Estimates, from a fitted model

For each compound: ML-estimated band-gap energy [eV]; ML-estimated formation enthalpy [eV/at.]; ML-estimated linear thermal expansion coefficient [10⁻⁶/K]; ML-estimated highest phonon frequency [THz]
AgSiFeO4: 2.35, -1.99, 7.5, 29
Rb₂Ge₀.₈Si₀.₂B₄O₉: 5.67, -2.56, 16.1, 43
CeKGeO4 (P21): 3.36, -2.79, 12.9, 24
CaI₀.₅Br₁.₅: 6.16, -2.22, 26.0, 6.4
Cr2 I9 La1: 1.33, -0.91, 24.6, 6.9
CaF₀.₀₆H₁.₉₄: 3.99, -0.70, 17.1, 35
B2 Ca1 O6 Ru1: 1.77, -2.38, 8.0, 38
K2TeWO6: 3.78, -1.96, 20.7, 29
K2 Sb8 Se13: 1.20, -0.41, 21.2, 6.7
Br6 K2 Pb1: 2.24, -1.28, 36.9, 5.9
Ag3 Se4 Ta1: 2.26, -0.45, 13.7, 7.8
Na2.7Li0.3GaB4O9: 3.89, -2.52, 17.8, 42
Ga4 Mg1 Pb4 S13 Sn1: 2.22, -0.78, 11.3, 13
O3 Sc1 Tl1: 2.96, -2.36, 8.5, 19
Ba2 Ga1 O5 Y1 (#36): 4.91, -3.11, 10.1, 22
Ag3 Br1 Se1: 0.83, -0.25, 21.8, 5.9